Source of all values: a machine-learned model estimating the named method's output, not calculations or measurements. Some random noise has been added.

If estimated r2SCAN is used for a substitutional boron atom located at the Ge(001)/AlLaO<sub>3</sub> boundary (remark: an idealized interface; a learned potential made the glass), the resulting dopant segregation energy (positive if the dopant prefers the semiconductor interior to every interface site) is -1.81 eV.
At the estimated HSE06 level, the pair binding energy (energy cost of separating the pair) for neutral defects for a nearest-neighbor Alᵢ–Co_Si pair in zincblende Si₀.₅Ge₀.₅ (F4̄3m, an ordered alloy) is about 2.6 eV.
In this work, the binding energy (positive if they attract) (between neutral defects) for a vanadium interstitial defect paired with Si substituting for B in cubic boron monoarsenide (F-43m, No. 216) at the estimated HSE06 level is 0.23 eV.
According to estimated r2SCAN, the relaxed interfacial work of separation for Cr(110) on Ta<sub>2</sub>C(01-11) (anti-CdI2 structure) with 10.3 atoms of fluorine per square nanometre where the two meet (remark: not checked against measurements) equals about 0.9 J/m^2.
Next is Ni(001)/SiC(110) (zinc blende structure) with 8.4 atoms/nm² of titanium between film and substrate (remark: not checked against measurements), where estimated r2SCAN puts the relaxed adhesion energy (work per area to split the interface, minimized over which surface keeps the impurity) at about 3.4 J/m^2.
We consider a platinum–titanium defect pair (Ptᵢ–Ti_N) in Si₂N₂O (disilicon dinitride oxide) (#36), for which the estimated HSE06 E_bind (energy released on pairing) for neutral defects is 6.6 eV.
